ordered RbTa₀.₇₅Nb₀.₂₅O₃ (P4₂); ML-hybrid DFT (HSE06); predicted bandgap energy: 3.69 eV
Cd2Ti7O16 (R-3), O migration by the vacancy mechanism, charge: -2, path: the easiest; ML-r²SCAN on a learned potential's paths; migration energy barrier: 0.88 eV